Estimates, from a fitted model

Table. ML-estimated formation enthalpy [eV/atom].
Zr14Te51: -0.74
Nd1.88La0.12S3: -2.38
Cs3NaGdBr6Cl: -2.17
Y2Ti5Co6Si5: -0.73
Pt4Al11: -0.72
Sn2Ag: -0.02
MgNi: -0.15
Na2PtBr6: -1.02
Mg3SiPt2: -0.73
InCl3 (indium trichloride): -1.40
Mo1.59Pt2.41: -0.29
Mg(GaH4)2 (No. 164): 0.00
IH8O8: -0.70
CdP2HF13: -2.58
Zn3Cd4B4O13: -2.05
MgSiO4: -2.63